* Cu$_3$La(CN$_2$)$_2$F$_5$(2 2 $\bar{1}$) surface (Cm): ML-r2SCAN+rVV10 E$_{surf}$ 0.59 J/m^2
* CoSn$_{12}$SbAs$_4$(1 0 0) surface (P4/nmm): ML-r²SCAN vacuum work function 4.29 eV
* monolayer MoS2 on Cu(100): ML-r2SCAN+rVV10 with HSE06 band edges (remark: this method failed a lab check) electron injection barrier 0.57 eV
* Ag$_3$AsS$_4$ (010) [Pmn2$_1$] on SrTiO$_3$ (100) [Pm$\bar{3}$m], fit 3: ML-r2SCAN+rVV10 with HSE06 band edges valence band offset (Ag$_3$AsS$_4$ relative to SrTiO$_3$) 0.93 eV
* InSiS3 (I4/m): ML-r2SCAN+rVV10 formation enthalpy -0.66 eV/atom
* ZnFe$_4$Sn$_6$P$_4$S$_{11}$ (P1), Ge dopant on a Zn site (Ge$_\text{Zn}$): ML-HSE (remark: further charges may be stable) transition level ε(+/0) measured from the VBM 0.68 eV
* amorphous 75.8SiO$_2$–24.2Na$_2$O (mol%): ML-r2SCAN with HSE06's shift (remark: a learned potential made the glass; this method failed a lab check) estimated Tauc optical gap 5.68 eV
* Fe$_5$Pt$_2$Cl$_6$ (C2/m): ML-r2SCAN+U bulk elastic modulus 23.0 GPa
* SrZr0.5Sn0.5O3/La0.5Bi0.5ScO3 on NdScO3(001): an ML model of a dielectric-dependent hybrid + SOC (remark: this method failed a lab check) conduction band offset (La$_{0.5}$Bi$_{0.5}$ScO$_3$ relative to SrZr$_{0.5}$Sn$_{0.5}$O$_3$) -1.51 eV
* CaPt4Ru6 (P-6m2): ML-r²SCAN formation enthalpy -0.12 eV/atom
* YZr$_9$V$_2$Bi$_2$N$_{10}$ (P4/mmm): ML-r²SCAN plasma energy 3.23 eV
* Sc$_8$In$_3$Bi$_3$ (C2): ML-r2SCAN+rVV10 shear modulus G 38.5 GPa
* HfZr3O8 (P1), interstitial H: an ML model of the study of a defect (r2SCAN, against HSE06's band edges) (remark: further charges may be stable) defect formation energy for a midgap Fermi level, minimized over the allowed atomic chemical potentials 0.96 eV
* BeSiN$_2$ (100) [Pna2$_1$] on Cu$_2$O (110) [Pn$\bar{3}$m]: ML-r2SCAN+rVV10 with HSE06 band edges valence band offset (BeSiN$_2$ relative to Cu$_2$O) -1.40 eV
* YbPtTe (P-62m): ML-r²SCAN plasma energy 1.69 eV
* junction between InAlAs (68.75% In) and Al$_{0.375}$Ga$_{0.625}$As$_{0.1875}$Sb$_{0.8125}$, coherently strained to (001)-oriented InP: ML-HSE06 + SOC (remark: this method failed a lab check) valence band offset (In$_{0.6875}$Al$_{0.3125}$As relative to Al$_{0.375}$Ga$_{0.625}$As$_{0.1875}$Sb$_{0.8125}$) -0.68 eV
* RbAuF$_3$(1 0 0) surface (I4/mcm), from the bulk band edges: ML-r²SCAN ionization energy 6.27 eV
* amorphous 27.6Al$_2$O$_3$–21.6Y$_2$O$_3$–25.4TiO$_2$–25.4SiO$_2$ (mol%): ML-r²SCAN (remark: a learned potential made the glass) formation energy per atom -3.31 eV/atom
* Mg2ZrS4 (Cmcm), (011) surface, from the bulk band edges: ML-r2SCAN+rVV10 ionization energy 6.50 eV
* 1L GeSe/In (001) interface: ML-r2SCAN+rVV10 work of separation without relaxation 0.51 J/m^2
* Gd$_8$La$_7$YO$_{24}$ (P$\bar{1}$): ML-r²SCAN bulk elastic modulus 140 GPa
* ordered Ba$_{0.25}$Sr$_{0.5}$Ca$_{0.25}$O (Cmcm): ML-HSE estimated band gap E$_g$ 4.32 eV
* a-Ga$_{15}$In$_4$Se$_{81}$: ML-r2SCAN+rVV10 (remark: a learned potential made the glass) formation energy per atom -0.21 eV/atom
* Mn$_2$Tl$_3$Cu$_6$Ag$_3$O$_{15}$ (R$\bar{3}$m): ML-r²SCAN bulk elastic modulus 124 GPa